Estimates, from a fitted model

For each compound: ML-estimated band gap [electronvolts]; ML-estimated thermal conductivity k [W/(m K)]; ML-estimated formation energy [eV/at.]; ML-estimated Debye temperature θ_D [K]
RbLa₀.₃Sm₀.₇S₂ (R3̄m, no. 166) is 3.56 1.70 -2.11 250
Cs0.9Rb0.1Br (Pm-3m) is 6.97 0.70 -2.10 150
Rb₂PbI₀.₄Cl₅.₆ is 2.70 0.422 -1.51 140
Hg₁.₈Cu₀.₂GeS₄ is 1.80 0.77 -0.35 190
MgCr₄Ni₂S₉ is 0.88 2.77 -0.85 360
Rb₁.₁₂Gd₂Li₂.₈₈Se₅ is 2.37 1.08 -1.74 220
Gd₀.₈₅Y₀.₁₅ScS₃ is 2.03 1.29 -2.27 320
Sr₃Sc₂Cu₂Se₂O₅ is 2.83 2.17 -2.69 340
AgAl0.98Ga0.02Te2 is 2.19 1.15 -0.43 190
TmIn₃O₆ is 3.33 7.9 -2.44 410
Ta₂Pd₀.₂Fe₀.₈S₆ is 0.95 6.8 -0.98 250
B₀.₁₂Ga₀.₃₈In₀.₅Sb₀.₀₆P₀.₉₄ is 1.57 4.34 -0.32 350
Ba₂Fe₄H₂O₉ is 2.10 3.52 -1.98 380
Rb2S4Te is 2.20 0.76 -0.73 170
Cs₅Hg₂I₃.₂Cl₀.₈Br₅ is 3.17 0.304 -1.49 88
Ba₂As₀.₄Sb₁.₆S₅ is 1.83 0.66 -1.27 210
B₀.₉As₀.₁ is 3.03 43.0 -0.19 1000
Y₆TeO₁₂ is 4.50 3.37 -3.48 510
Ge₀.₉₃Sn₀.₀₇ is 0.54 9.6 -0.01 340
ordered Te₀.₅Se₀.₅Cs is 1.76 0.59 -1.11 120
Na₂Zn₄Fe₄O₁₁ is 2.08 4.87 -1.73 440
In₁.₄Ga₀.₆O₃ is 3.28 10.0 -2.02 460
RbGa(IO3)4 is 4.08 0.96 -0.77 220
Tb₂SnAl₄S₁₁ is 2.46 0.95 -1.50 320